Formula & Space group & Case & Method & Result \\
\hline
tetragonal Zr₄Fe₄Sn₇ & I4/mmm & (100) surface plane & ML-r2SCAN meta-GGA & r²SCAN ΔE_ads(N) -2.07 eV \\
Pt₂Si/4H-SiC(0001̄) stack & - & - & ML-r2SCAN meta-GGA & interfacial energy γ 1.35 J/m^2 \\
CaTe & P-62m & neutral Ca vacancy, Ca-rich & ML-r²SCAN+rVV10 & E_form 5.16 eV \\
Rh₂Si/GaAs(110) stack & - & - & ML-r2SCAN meta-GGA & interfacial energy γ 0.94 J/m^2 \\